{"formula": "Ca2YW2O8(AsO4)", "sg": "I4_1/a, No. 88", "case": "germanium on the arsenic site", "xc": "ML-r²SCAN with HSE06 band edges", "remark": "further charges may be stable", "(1-/0) acceptor level above the valence band [eV]": 1.22}
{"formula": "RhSbS", "sg": "Pbca, No. 61", "case": "nitrogen on the sulfur site", "xc": "ML-r²SCAN with HSE06 band edges", "remark": "further charges may be stable", "(1-/0) acceptor level above the valence band [eV]": 0.48}
{"formula": "Ba2Y(CO3)2F3", "sg": "Pbcn", "case": "O vacancy", "xc": "ML-DD-RSH-CAM", "remark": "further charges may be stable", "(1-/0) acceptor level above the valence band [eV]": 8.45}
{"formula": "Fe(IO3)3", "sg": "P6_3, No. 173", "case": "iron vacancy defect", "xc": "ML-hybrid DFT (HSE06)", "remark": "further charges may be stable", "(1-/0) acceptor level above the valence band [eV]": 1.44}
{"formula": "ZrRu2O6", "sg": "P4_2/mnm, No. 136", "case": "sulfur on the oxygen site", "xc": "ML-hybrid DFT (HSE06)", "remark": "further charges may be stable", "(1-/0) acceptor level above the valence band [eV]": 1.58}
{"formula": "Mg2CdZn2Te5", "sg": "I-4m2, No. 119", "case": "lithium on the zinc site", "xc": "ML-hybrid DFT (HSE06)", "remark": "further charges may be stable", "(1-/0) acceptor level above the valence band [eV]": 0.12}
{"formula": "Mg2SnGeP4", "sg": "I-4, No. 82", "case": "copper on the magnesium site", "xc": "ML-r²SCAN with HSE06 band edges", "remark": "further charges may be stable", "(1-/0) acceptor level above the valence band [eV]": 0.60}
{"formula": "ZrCl4", "sg": "Fdd2, No. 43", "case": "sulfur on the chlorine site", "xc": "ML-r²SCAN with HSE06 band edges", "remark": "further charges may be stable", "(1-/0) acceptor level above the valence band [eV]": 2.48}